Machine-learning estimates for known or invented materials (not calculations)

cubic strontium oxide (SrO) (No. 225), (100) facet, from the bulk band edges | ML-HSE | E$_{vac}$ − E$_{VBM}$: 4.58 eV
Ba2Mg3Sn4Sb7As (P-1), (10-1) surface, from the bulk band edges | ML-r2SCAN+rVV10 | E$_{vac}$ − E$_{VBM}$: 4.16 eV
monoclinic Mg$_{2}$OF$_{2}$ (131) (No. 12), from the bulk band edges | ML-HSE | E$_{vac}$ − E$_{VBM}$: 7.01 eV
orthorhombic intermetallic Cs$_{2}$CdSn (111) (No. 63), from the bulk band edges | ML-HSE | E$_{vac}$ − E$_{VBM}$: 2.33 eV